## Mg₃Tl₄CuSb₄O₁₆ [Pca2₁, orthorhombic]
ML-r²SCAN results
elastic stiffness constant C66: 47.2 GPa

## BaSr2CaGe [P4/mmm]
ML-r²SCAN results
elastic stiffness constant C66: 14.6 GPa

## LaNa4O6 [P21]
ML-r2SCAN+U results
elastic stiffness constant C66: 24.9 GPa

## Sr₄Pd₂Te [I4/mmm, tetragonal]
ML-r²SCAN results
elastic stiffness constant C66: 19.5 GPa

## Si₆AlGe [Pmm2, orthorhombic]
ML-r²SCAN results
elastic stiffness constant C66: 48.2 GPa

## TbSn₂Ir₂ [I4/mmm, tetragonal]
ML-r²SCAN results
elastic stiffness constant C66: 53.0 GPa

## NbPdPtZn [I4̄m2, tetragonal]
ML-r²SCAN results
elastic stiffness constant C66: 123.1 GPa

## MgTa2S6 [Pbcn]
ML-r²SCAN results
elastic stiffness constant C66: 27.2 GPa

## MgPt₆Zn [P4/mmm, tetragonal]
ML-r²SCAN results
elastic stiffness constant C66: 104.2 GPa

## MgGa₂SnP₄ [I4̄2m, tetragonal]
ML-r2SCAN+rVV10 results
elastic stiffness constant C66: 54.4 GPa

## SrRh₂P₄ [I4/mmm, tetragonal]
ML-r²SCAN results
elastic stiffness constant C66: 53.2 GPa

## Ti₂ZnRu₂₁ [I4mm, tetragonal]
ML-r²SCAN results
elastic stiffness constant C66: 161.1 GPa

## MoTaCr [Imma, orthorhombic]
ML-r²SCAN results
elastic stiffness constant C66: 86.1 GPa

## Au₃Zn₈ [C2/m, monoclinic]
ML-r²SCAN results
elastic stiffness constant C66: 44.0 GPa

## Sc₄CN [P2/m, monoclinic]
ML-r²SCAN results
elastic stiffness constant C66: 59.1 GPa

## CaSe₂O₇ [P1̄, triclinic]
ML-r²SCAN results
elastic stiffness constant C66: 11.1 GPa